## monoclinic TaVSbTe6 (space group P2)
ML-hybrid DFT (HSE06) results
predicted band gap: 0.0 eV

## rhombohedral CdIn15O24 (space group R-3)
ML-hybrid DFT (HSE06) results
predicted band gap: 0.0 eV